Machine-learning estimates, not calculations

ML-HSE06 gives the (Cᵢ–Cuᵢ) defect complex in θ-Al₂O₃ (remark: shallow levels aren't counted) a (+/0) thermodynamic transition level above the valence band edge of 4.18 eV. ML-predicted HSE06 predicts that the (Ba_Hf–Re_Hf) defect complex in m-HfO₂ has a binding energy (Fermi level at the host's own trapped hole's level, isolated defects minus complex) of -0.6 eV.